{"formula": "ZrS3 monolayer in contact with Cd(10-10)", "xc": "ML-r2SCAN+rVV10 with HSE06 band edges", "remark": "this method failed a lab check", "electron Schottky barrier [eV]": 0.05}
{"formula": "glassy Hf–Al–Si–O (16.5 at.% Hf, 15.4 at.% Al, 3.9 at.% Si and 64.1 at.% O)", "xc": "ML-r2SCAN+rVV10", "remark": "a learned potential made the glass", "tensile modulus [GPa]": 143}
{"formula": "hexagonal Ca1 Ga3", "sg": "P6_3/mmc", "case": "(10-11) surface plane", "xc": "ML-DFT-r2SCAN", "E_vac − EF [eV]": 3.77}
{"formula": "monoclinic C10H11F4N3O6", "sg": "C2", "case": "(001) surface plane", "xc": "ML-r2SCAN+rVV10", "surface energy [J m-2]": 0.16}
{"formula": "Ba2Ag3ZnAl4", "sg": "P-4m2", "xc": "ML-DFT-r2SCAN", "elastic shear modulus [GPa]": 21.0}
{"formula": "monoclinic Ac1 O4 Ta1", "sg": "P2_1/c", "case": "missing Ta atom, in the growth that favours it most", "xc": "ML-r2SCAN with HSE06 band edges", "remark": "further charges may be stable", "midgap formation energy [eV]": 4.26}
{"formula": "Y2Al5Ge3Pt21", "sg": "C2/m", "xc": "ML-r2SCAN, quasi-harmonic to first order", "average linear CTE at 300 K (r2SCAN) [×10⁻⁶ K⁻¹]": 9.4}
{"formula": "glassy La–Ti–O (38.6 at.% La, 1.2 at.% Ti and 60.2 at.% O)", "xc": "ML-DFT-HSE06", "remark": "a learned potential made the glass", "estimated energy gap including band tails [eV]": 4.60}
{"formula": "Ni(111)/BaF2(110) interface", "xc": "ML-r2SCAN+rVV10 with HSE06 band edges", "electron Schottky barrier [eV]": 3.72}
{"formula": "orthorhombic Ge3 N4 Na1", "sg": "Pbca", "xc": "ML-DFT-HSE06", "estimated band gap [eV]": 3.72}
{"formula": "NaRhTe2", "sg": "P-3m1", "xc": "ML-DFT-r2SCAN", "remark": "without LO-TO splitting", "highest phonon wavenumber at q = 0 (without LO–TO splitting) [cm⁻¹]": 200}
{"formula": "monoclinic Pt1 Se4 Sn1", "sg": "P2/m", "case": "(001) surface plane", "xc": "ML-r2SCAN+rVV10", "VBM depth below vacuum [eV]": 5.76}
{"formula": "monoclinic C21H14F2OS", "sg": "P2_1", "xc": "ML-r2SCAN+rVV10", "estimated band gap [eV]": 2.68}
{"formula": "orthorhombic Ag2 Cu1 F18 Fe3", "sg": "Pbcm", "case": "(230) surface plane, from the bulk band edges", "xc": "ML-DFT-HSE06", "VBM depth below vacuum [eV]": 10.12}
{"formula": "In0.625Ga0.375As0.125P0.875–InxGa1−xP (x = 0.4375) heterointerface, pseudomorphic on InP(110)", "xc": "ML-HSE06+SOC", "remark": "this method failed a lab check", "Ec(In0.4375Ga0.5625P) - Ec(In0.625Ga0.375As0.125P0.875) [eV]": 0.06}
{"formula": "triclinic Au1 P1 S4", "sg": "P-1", "case": "S-site F", "xc": "ML-DD-RSH-CAM", "remark": "further charges may be stable", "acceptor ionization energy (0/-1) [eV]": 1.63}